Machine-learning estimates, not calculations

crystal & theory & work of separation (WoS) [J m-2] \\
\hline
Fm-3m CeO2(111) on I-42d SiO2(110) & estimated r2SCAN+rVV10 & 2.1 \\
fcc Cu(110) covered by cubic YbHg(110) & estimated r2SCAN+rVV10 & 2.7 \\